Estimated by a model fitted to DFT

Formula & Space group & Case & Theory & Remark & Result \\
\hline
monoclinic ZrO2 & P21/c & 1NN complex of In on the Zr sublattice with an extra Fe atom between lattice sites & estimated HSE06 & shallow levels aren't counted & ε(+1/0) measured down from the conduction band edge 2.69 eV \\
rutile TiO2 & P42/mnm & P_Ti-V_O complex & surrogate HSE06 & shallow levels aren't counted & distance of the +3/+1 level below the conduction band 0.45 eV \\
bulk hexagonal BN & - & Y_B-Cu_i pair & ML-predicted HSE06 & shallow levels aren't counted & transition level below conduction band (+1/0) 1.6 eV \\
zinc-blende GaSb & - & W_Ga-F_i complex & ML-predicted HSE06 & shallow levels aren't counted & CBM-referenced depth of ε(0/-1) 0.01 eV \\
low quartz (SiO2) & - & extra, interstitial Li atom beside interstitial Fe & ML-predicted HSE06 & shallow levels aren't counted & E_C − ε(+1/-1) 1.35 eV \\
alpha-Al2O3 & R-3c & complex of interstitial N and an extra F atom between lattice sites at nearest-neighbour separation & ML-estimated HSE06 & shallow levels aren't counted & transition level below conduction band (+1/0) 6.08 eV \\
InGaZnO4 & P2/m & Ca on the Ga sublattice and substitutional F on the O site on neighbouring sites, an ordered alloy & ML-estimated HSE06 & shallow levels aren't counted & +1/0 level below the conduction band minimum 2.77 eV \\
cubic AlAs & - & silicon on the aluminum site beside sulfur on the arsenic site & ML-HSE06 & shallow levels aren't counted & +1/0 thermodynamic level below the CBM 0.46 eV \\
monoclinic HfO2 & - & substitutional Mo on the Hf site immediately neighbouring the C-on-O substitution & estimated HSE06 & shallow levels aren't counted & charge transition level (+4/+3) below the conduction band minimum 3.37 eV \\